These calculated values have been blurred a little, so none is exact.

For the complex formed by C on the Si site and a vanadium-on-Si substitution in 4H-SiC (P6₃mc), the pairing energy (energy cost of separating the pair) for (C_Si-vanadium_Si)[+] formed from C_Si[0] + vanadium_Si[+] expected from approximate HSE06 is 0.28 eV.
For the complex formed by a Si-on-Hf substitution and F in an interstitial position in monoclinic HfO₂ (P2₁/c) (remark: Si_Hf–F_i(+2) can rearrange into a lower defect; Si_Hf–F_i can rearrange into a lower defect; the host may rearrange around Si_Hf–F_i(+2); F_i(+1) can rearrange into a lower defect; F_i can rearrange into a lower defect), the pairing energy (energy cost of separating the pair) for (Si_Hf-Fᵢ)[2+] formed from Si_Hf[+] + Fᵢ[+] at the approximate HSE06 level of theory is about 0.6 eV.
The approximate HSE06 number for the pairing energy (energy cost of separating the pair) for Fermi energy at the valence band edge of the complex formed by a Hf-on-Si substitution and a Mg-on-Si substitution in alpha-quartz SiO₂ (P3₂21) (remark: the host may rearrange around Hf_Si–Mg_Si(0); the host may rearrange around Mg_Si(+1); a lower state of Mg_Si(+1) may be missing) is 1.1 eV.
We consider the complex formed by a Be-on-Ga substitution and an In-on-Ga substitution in beta-Ga₂O₃ (C2/m), for which the approximate r2SCAN pairing energy (energy cost of separating the pair) for (Be_Ga-In_Ga)[0] formed from Be_Ga[0] + In_Ga[0] is about 0.24 eV.
Result for Li on Zn's site next to W on In's site in InGaZnO4 (P2/m, an ordered alloy), approximate HSE06 level, pairing energy (energy cost of separating the pair) for (Li_Zn-W_In)[0] formed from Li_Zn[-] + W_In[+]: about 0.71 eV.
Here the pairing energy (energy cost of separating the pair) for Fermi energy at mid-gap for Ge on Ga's site next to a vacancy of O in beta-Ga2O3 (C2/m) (remark: Ge_Ga–v_O(+3) has rearranged away from the named sites) is given by approximate HSE06 as about -0.37 eV.
System: Si on Al's site next to a vacancy of Al in θ-Al2O3 (C2/m) (remark: the host may rearrange around Si_Al–v_Al(-1)); functional: approximate r2SCAN; pairing energy (energy cost of separating the pair) for (Si_Al-V_Al)[-] formed from Si_Al[+] + V_Al[2-]: 0.7 eV.
For the complex formed by a La-on-Hf substitution and a Ti-on-Hf substitution in HfSiO₄ (I4₁/amd), we find the approximate HSE06 pairing energy (energy cost of separating the pair) for (La_Hf-Ti_Hf)[3-] formed from La_Hf[-] + Ti_Hf[2-] to be -0.57 eV.
Note that the approximate HSE06 pairing energy (energy cost of separating the pair) for (Ag_Zn-In_Zn)[+] formed from Ag_Zn[0] + In_Zn[+] for the complex formed by an Ag-on-Zn substitution and an In-on-Zn substitution in zinc oxide ZnO is 0.03 eV.
With exchange and correlation described by approximate HSE06, the pairing energy (energy cost of separating the pair) for Fermi energy at the valence band edge for Ta on Mo's site next to interstitial H in 2H-MoS2 (P63/mmc) is about 0.22 eV.
Our approximate HSE06 estimate of the pairing energy (energy cost of separating the pair) for Fermi energy at the conduction band edge for the complex formed by H in an interstitial position and H in an interstitial position in zinc oxide ZnO is about -0.08 eV.
The approximate r2SCAN pairing energy (energy cost of separating the pair) for (Cd_Ga-Li_Ga)[0] formed from Cd_Ga[0] + Li_Ga[0] for the complex formed by a Cd-on-Ga substitution and a Li-on-Ga substitution in gallium nitride GaN (remark: the host may rearrange around Cd_Ga–Li_Ga(0)) is 0.29 eV.
The pairing energy (energy cost of separating the pair) for (B_Al-Mg_Al)[-] formed from B_Al[0] + Mg_Al[-] that approximate r2SCAN assigns to the complex formed by a B-on-Al substitution and a Mg-on-Al substitution in aluminum nitride AlN is -0.02 eV.
